Estimates for ideal, clean interfaces

When Cmcm ScSi(010) on R-3m Bi4Se3(0001) is calculated with estimated r2SCAN+rVV10, the work of separation is 1.19 J/m².